Surrogate-model predictions

The O_i defect in the first coordination shell of the Ni_Al substitutional defect in alpha-Al2O3 was studied in ML-estimated HSE06 (remark: shallow levels aren't counted), where its -1/-3 thermodynamic level (from VBM) equals 4.63 eV. The nearest-neighbour configuration of As substituting for N and a single K interstitial in wurtzite GaN was studied in surrogate HSE06 (remark: shallow levels aren't counted), where its transition level above valence band (+2/+1) equals 0.05 eV. A complex of one Nb atom in place of a host Al atom and Hf on the Al sublattice at nearest-neighbour separation in wurtzite AlN [P63mc] was studied in estimated HSE06 (remark: shallow levels aren't counted), where its transition level above valence band (+3/+2) equals 2.28 eV. Within surrogate HSE06, the As_O-Nb_Si pair in α-quartz SiO2 (remark: shallow levels aren't counted) is found to have a +4/+3 level, VBM-referenced of 0.06 eV. B in place of one C atom paired with a H_i interstitial in diamond (C) was studied in ML-HSE06 (remark: shallow levels aren't counted), where its ε(0/-1) referenced to the valence band edge equals 3.82 eV. The W_Hf-W_Hf pair in o-HfO2 [Pca21] was studied in ML-estimated HSE06 (remark: shallow levels aren't counted), where its ε(-2/-4) above the valence band maximum equals 5.18 eV. Al substituting for Ga paired with Sr in place of one Ga atom in zinc-blende GaAs was studied in ML-HSE06 (remark: shallow levels aren't counted), where its position of the +1/0 level above the VBM equals 0.03 eV. Within ML-estimated HSE06, a complex of the Au-on-C substitution and the Te_C substitutional defect at nearest-neighbour separation in 4H-SiC (remark: shallow levels aren't counted) is found to have a transition level above valence band (+2/+1) of 0.83 eV.